Surrogate-model predictions

{"compound": "Cd(0001)/La₂SiO₅(100) interface", "method": "estimated r2SCAN+rVV10", "remark": "this method failed a lab check: a work of adhesion's change between two substrates", "ideal work of separation [J/m^2]": 0.69}